Surrogate-model predictions

With estimated DFT-HSE06, we obtain for a Mg atom occupying a Si lattice site next to a N atom occupying an O lattice site in zircon-type HfSiO₄ (remark: shallow levels aren't counted) a transition level below conduction band (+4/+3) of 6.22 eV.
With estimated DFT-HSE06, we obtain for a Sb atom occupying a Ga lattice site next to a Ti atom occupying a Ga lattice site in β-Ga₂O₃ (space group C2/m) (remark: shallow levels aren't counted) a transition level below conduction band (+3/+2) of 1.24 eV.
Calculations on a Mg atom occupying a Ge lattice site next to an interstitial Na atom in rutile GeO₂ (space group P4₂/mnm) with surrogate DFT-HSE06 (remark: shallow levels aren't counted) yield a transition level below conduction band (+1/0) of 3.23 eV.
With surrogate DFT-HSE06, we obtain for a C atom occupying a La lattice site next to an interstitial Ni atom in A-La₂O₃ (remark: shallow levels aren't counted) a transition level below conduction band (+3/+2) of 3.1 eV.
Calculations on substitutional Te next to an interstitial Mn atom in diamond-cubic Ge (space group Fd-3m) with ML-estimated DFT-HSE06 (remark: shallow levels aren't counted) yield a transition level below conduction band (+3/+2) of 0.65 eV.
Calculations on a Cd atom occupying a Ga lattice site next to a Ti atom occupying a Ga lattice site in α-GaN with ML-DFT-HSE06 (remark: shallow levels aren't counted) yield a transition level below conduction band (+1/0) of 3.14 eV.
Calculations on a Be atom occupying a Si lattice site next to a C atom occupying a Si lattice site in α-quartz SiO₂ (space group P3₂21) with surrogate DFT-HSE06 (remark: shallow levels aren't counted) yield a transition level below conduction band (0/-1) of 5.47 eV.
With ML-estimated DFT-HSE06, we obtain for La on Mo's site next to interstitial Cr in 2H-MoS2 (space group P63/mmc) (remark: shallow levels aren't counted) a transition level below conduction band (+1/0) of 0.23 eV.
Calculations on a Be atom occupying a Mg lattice site next to a Li atom occupying a Mg lattice site in rock salt MgO with ML-DFT-HSE06 (remark: shallow levels aren't counted) yield a transition level below conduction band (+1/0) of 6.39 eV.
Calculations on a S atom occupying an O lattice site next to a W atom occupying a Hf lattice site in ordered Hf₀.₅Zr₀.₅O₂ (space group Pc) (chemically ordered alloy) with estimated DFT-HSE06 (remark: shallow levels aren't counted) yield a transition level below conduction band (-1/-2) of 0.79 eV.
With surrogate DFT-HSE06, we obtain for a La atom occupying a Hf lattice site next to a Si atom occupying an O lattice site in monoclinic HfO₂ (remark: shallow levels aren't counted) a transition level below conduction band (+1/0) of 2.53 eV.
Calculations on interstitial C next to interstitial Cu in diamond cubic Si (space group Fd-3m) with estimated DFT-HSE06 (remark: shallow levels aren't counted) yield a transition level below conduction band (+1/0) of 0.69 eV.